Machine-learning estimates, not calculations

Q: What does ML-estimated hybrid DFT (HSE06) give for Si on Zn's site next to Ti on Zn's site in ZnTe [F-43m] (remark: shallow levels aren't counted)?
A: The transition level (2+/0) above Ev is 1.26 eV.

Task: estimate the ML-hybrid DFT (HSE06) result for the lithium–iron complex (Li(Al)–Fe(Al)) in corundum (aluminum(III) oxide) (remark: shallow levels aren't counted).
Answer: donor level (+/0) above Ev 0.67 eV

Q: What does ML-estimated hybrid DFT (HSE06) give for Te on O's site next to W on Hf's site in HfZrO4 [Pc] (an ordered alloy) (remark: shallow levels aren't counted)?
A: The transition level (4+/2+) above Ev is 1.52 eV.

Q: What does surrogate hybrid DFT (HSE06) give for the vacancy–fluorine complex (V(Zn)–F(Se)) in zinc-blende ZnSe [F-43m, cubic] (remark: shallow levels aren't counted)?
A: The donor level (+/0) above Ev is 0.33 eV.

Q: What does surrogate hybrid DFT (HSE06) give for the tellurium–niobium complex (Te(O)–Nb(Hf)) in baddeleyite-type hafnium(IV) oxide (remark: shallow levels aren't counted)?
A: The triple acceptor level (2-/3-) above Ev is 5.57 eV.

Q: What does ML-hybrid DFT (HSE06) give for the manganese–arsenic complex (Mn(Al)–As(N)) in wurtzite aluminium nitride [P63mc, hexagonal] (remark: shallow levels aren't counted)?
A: The donor level (+/0) above Ev is 1.65 eV.

Task: estimate the ML-estimated hybrid DFT (HSE06) result for the fluorine–calcium complex (F(O)–Ca(Si)) in α-quartz silicon(IV) oxide [P3221, trigonal] (remark: shallow levels aren't counted).
Answer: donor level (+/0) above Ev 1.38 eV

Q: What does ML-hybrid DFT (HSE06) give for the tungsten–sodium complex (W(Cu)–Na(Cu)) in red copper oxide (Cu2O) [Pn-3m, cubic] (remark: shallow levels aren't counted)?
A: The acceptor level (0/-) above Ev is 1.99 eV.